Predictions of a model fitted to DFT for real and hypothetical materials (not first-principles results):

crystal	functional	remark	formation energy [eV/atom]
a-In27.5Sn5.7Si3.4Ga1.5O61.8	ML-r2SCAN+rVV10	a learned potential made the glass	-1.9
a-Al–Si–B–O–N (17.7 at.% Al, 15 at.% Si, 6.7 at.% B, 48.5 at.% O and 12.1 at.% N)	ML-r2SCAN+rVV10	a learned potential made the glass	-2.6
a-SiN0.299 (density 2.428 g/cm³)	ML-r2SCAN+rVV10	a learned potential made the glass	-0.2
a-ZrSbSe (atomic ratio Zr:Sb:Se = 20:21:59)	ML-r2SCAN+rVV10	a learned potential made the glass	-0.7
CoAlSiB metallic glass (atomic ratio Co:Al:Si:B = 63:22:4:11)	ML-r²SCAN	a learned potential made the glass	-0.1
a-Si–B–Al–O–N (31.3 at.% Si, 5 at.% B, 1.9 at.% Al, 39.6 at.% O and 22.3 at.% N)	ML-r2SCAN+rVV10	a learned potential made the glass	-2.1
NiTiSc metallic glass (atomic ratio Ni:Ti:Sc = 41:37:22)	ML-r²SCAN	a learned potential made the glass	-0.2
amorphous C46P54 at 3.354 g/cm³	ML-r2SCAN+rVV10	a learned potential made the glass	0.3
amorphous Hf92H8 at 1.848 g/cm³	ML-r2SCAN+rVV10	a learned potential made the glass	0.1
a-Si22.3K7.8P3.7B3.3O62.8	ML-r2SCAN+rVV10	a learned potential made the glass	-2.8
a-Nb25.1Te4.1O70.8	ML-r2SCAN+rVV10	a learned potential made the glass	-2.6
HfBaCr metallic glass (atomic ratio Hf:Ba:Cr = 71:16:13)	ML-r²SCAN	a learned potential made the glass	0.2
a-B–Si–Al–O–N (31 at.% B, 10 at.% Si, 2.6 at.% Al, 28.2 at.% O and 28.2 at.% N)	ML-r2SCAN+rVV10	a learned potential made the glass	-1.7
a-Si–Zr–O–N (27.8 at.% Si, 11.9 at.% Zr, 21.7 at.% O and 38.6 at.% N)	ML-r2SCAN+rVV10	a learned potential made the glass	-1.9
a-NbBH (atomic ratio Nb:B:H = 5:83:12, density 1.956 g/cm³)	ML-r2SCAN+rVV10	a learned potential made the glass	0.1
a-GeAsSeS (atomic ratio Ge:As:Se:S = 36:36:9:19)	ML-r2SCAN+rVV10	a learned potential made the glass	0.0
a-BiSe (atomic ratio Bi:Se = 54:46)	ML-r2SCAN+rVV10	a learned potential made the glass	-0.2
a-La19.8Te16.8O63.4	ML-r2SCAN+rVV10	a learned potential made the glass	-2.5
a-SbTe (atomic ratio Sb:Te = 63:37)	ML-r2SCAN+rVV10	a learned potential made the glass	0.1
amorphous B49Mg43In8 oxide	ML-r2SCAN+rVV10	a learned potential made the glass	-2.7
amorphous Ta39Hf37Al24 oxide	ML-r2SCAN+rVV10	a learned potential made the glass	-3.3
amorphous Si64N17B10C9 at 2.865 g/cm³	ML-r2SCAN+rVV10	a learned potential made the glass	0.0
a-Si15.4B10.5Hf9.1O64.9	ML-r2SCAN+rVV10	a learned potential made the glass	-3.0
a-AsSbTe (atomic ratio As:Sb:Te = 39:32:29)	ML-r2SCAN+rVV10	a learned potential made the glass	0.1